Estimates, from a fitted model

# ML-estimated bandgap [electronvolts]; ML-estimated volume per atom [Å³]; ML-estimated thermal conductivity [W/(m K)]; ML-estimated bulk modulus [GPa]
NaCd4Ga5Se12 is 2.26 25.9 1.48 36
Ho2PtMnO6 is 1.76 11.76 2.59 180
HfHg3Se2Br6 is 2.42 30.3 0.356 18
BeP is 1.26 12.98 16.6 100
VNi1.96Co0.04BiO6 is 1.94 12.14 2.45 100
Sr3SN is 1.53 25.2 3.37 54
LuWO4Cl is 4.02 17.07 2.86 66
dicesium selenide is 3.26 44.1 0.78 14
Gd2CrCl2O11 is 3.33 14.24 1.75 47
Sb11Pb5O30 is 3.49 14.51 5.2 100
AlC0.1N0.9 is 5.42 10.54 42.7 210
BaCa(MoO4)2 is 4.43 14.87 3.04 64
Zn2Ge is 0.71 17.98 21.4 71
Os0.9Ir0.1Cl2O is 0.92 19.52 3.49 36
LiIn2Ba0.02Tl0.98Se4 is 1.83 26.5 0.70 29
TbVAgTe4 [Imma] is 0.19 27.7 0.62 44